Values estimated by a neural network for possibly hypothetical materials (not calculations):

Task: estimate the ML-HSE06 hybrid DFT result for AgLiS2Se2Y2 (space group R-3m).
Answer: predicted E_gap 2.64 eV

Task: estimate the ML-HSE06+D3 result for Al7P8S32Tl (space group P2).
Answer: E_f -0.58 eV per atom